README: all listed values are machine-learned estimates of what the stated method would give and should not be cited as calculations or measurements. Some random noise has been added.

If ML-HSE06 is used for an extra Cr atom between lattice sites attached to a vacancy whose nearest neighbours include two Si in Ge (remark: all defects neutral), the resulting interstitial-to-cluster binding energy is about 3.8 eV.
For the cumulative binding energy for a single InAs3V defect in Ge (Fd-3m) (remark: all defects neutral), the ML-HSE06 value is about 5.5 eV.
The ML-HSE06 data give the neutral-state binding energy for substitutional Te on the Si site with interstitial B as its nearest neighbour in Si as 1.5 eV.
At the ML-HSE06 level, the neutral binding energy (referenced to the two isolated neutral defects, positive if pairing is favoured) for a single Ga atom replacing Ge in the first coordination shell of Sb substituting for Ge in Ge (Fd-3m) is 1.42 eV.
We consider a single In atom replacing Si next to interstitial B in SiGe, for which the ML-HSE06 pair binding strength (energy by which the neutral pair lies below its separate neutral constituents) is 1.3 eV.
Next is the Co_i defect trapped by a cluster of four Zn substituted next to a vacancy in germanium, where ML-HSE06 puts the interstitial binding energy (relative to the existing neutral cluster and a distant neutral interstitial, positive if bound) at 1.6 eV.
At the ML-HSE06 level, the defect binding energy (pair and separate parts all uncharged, positive means bound) for a single vanadium interstitial paired with Ti at a site normally held by Si at nearest-neighbour distance in Si is 1.64 eV.
Question: For silicon containing a single Cr interstitial attached to a complex of one vacancy and four Ga on adjoining lattice sites, what is the interstitial trapping energy (energy before capture minus energy after, neutral charge states throughout) in ML-HSE06? Answer: about 1.6 eV.
Q: What is the ML-HSE06 pair dissociation energy (energy needed to split the neutral pair into isolated neutral defects) for As at a site normally held by Ge in the first coordination shell of Fe on the Si sublattice in SiGe, ordered as zinc blende (the real alloy is random)? A: 2.2 eV.
System: one Zr atom in place of a host Ge atom and one vanadium atom in an interstitial position side by side in germanium; functional: ML-HSE06; neutral complex binding energy: 1.68 eV.
We report the ML-HSE06 trap binding energy (last interstitial only, all species neutral, positive if trapped) for the defect in Ge (Fd-3m) made by adding an interstitial Pt atom to the dopant-decorated vacancy Sb3V as 2.3 eV.
[ML-HSE06] The binding energy for the first-neighbour pair formed by Ca on a host lattice site and interstitial Cu in germanium (remark: all defects neutral) is about 2.41 eV.
